ML-r2SCAN predicts that Al₄YTbC₂N₂ [P-1] has a G-modulus of 112 GPa.
an ML model of a learned potential predicts that amorphous Si₇As₇Se₇₉Te₇ has a dens. of 4.06 g/cm^3.
ML-r2SCAN predicts that the neutral O vacancy in InZn₃AcCa₃O₉ [Cmc2₁] (oxygen chemical potential at its upper limit) has a ΔEf of 4.15 eV.
an ML model of a dielectric-dependent hybrid+SOC predicts that the junction between BaₓSr₁₋ₓHfO₃ (x = 0.5) and PbHfO₃ grown on KNbO₃(001) (remark: this method failed a lab check) has a CBO (PbHfO₃ relative to Ba₀.₅Sr₀.₅HfO₃) of -1.80 eV.